Estimates for ideal, clean interfaces

Crystal; Functional; Remark; Work of separation [J/m²]
Pnma Co2Si(100) on I41/amd WB(001); surrogate r2SCAN+rVV10; -; 5.3
HfW₂(111) on top of ErAuSn(110); surrogate r2SCAN+rVV10; this method failed a lab check: work of separation; 3.6